# Neural-network predictions for possibly hypothetical materials

| Formula | Space group | Case | Functional | Migration barrier Em [eV] |
|---|---|---|---|---|
| CaHfO3 | R3c | Ca migration by the vacancy mechanism, charge: 3, path: the easiest | ML-HSE06 on a learned potential's paths | 2.67 |
| ZnRuO4 (zinc ruthenium oxide) | P2/c | Zn(i) migration, ion charge: 2, path: the easiest | ML-r2SCAN on a learned potential's paths | 0.49 |
| BaZnSi2 (barium zinc silicide) | Pnma | Zn(i) migration, path: the easiest | ML-r2SCAN on a learned potential's paths | 0.42 |
| Ta3Ni intermetallic | Pm-3n | V(Ta) migration, path: the easiest | ML-r2SCAN on a learned potential's paths | 0.78 |
| AlTiO3 (aluminum titanium oxide) | R-3 | V(O) migration, ion charge: -2, path: the easiest | ML-HSE06 on a learned potential's paths | 1.28 |
| CrCo5 intermetallic | Amm2 | Cr(i) migration, path: the easiest | ML-r2SCAN on a learned potential's paths | 0.62 |
| B2AlSb3 | I-4m2 | Sb(i) migration, path: the easiest | ML-HSE06 on a learned potential's paths | 0.50 |
| ordered Ga0.5Al0.5N | P3m1 | Al(i) migration, ion charge: 3, path: the easiest | ML-r2SCAN on a learned potential's paths | 1.21 |
| BiB4N4 | P2_1/c | V(N) migration, path: the easiest | ML-r2SCAN on a learned potential's paths | 2.42 |
| MgIn2GeO6 | P21 | Mg migration by the vacancy mechanism, charge: 2, path: the easiest | ML-HSE06 on a learned potential's paths | 2.80 |
| NbVB3 (niobium vanadium boride) | Cmcm | Vac(B) migration, path: the easiest | ML-r2SCAN on a learned potential's paths | 1.31 |
| MnZn2P2 (manganese zinc phosphide) | P-3m1 | V(P) migration, path: the easiest | ML-r2SCAN on a learned potential's paths | 1.06 |
| ZnS (zinc sulphide) | Fm-3m | V(Zn) migration, ion charge: 2, path: the easiest | ML-r2SCAN on a learned potential's paths | 0.79 |
| Sn4Mn3O10 (tin manganese oxide) | Cmce | V(O) migration, ion charge: -2, path: the easiest | ML-r2SCAN+U on a learned potential's paths | 0.66 |
| ordered Ba2Sb0.5P0.5 | C2/c | V(Sb) migration, path: the easiest | ML-r2SCAN on a learned potential's paths | 1.61 |
| Au2Pd intermetallic | I4/mmm | V(Au) migration, path: the easiest | ML-r2SCAN on a learned potential's paths | 0.63 |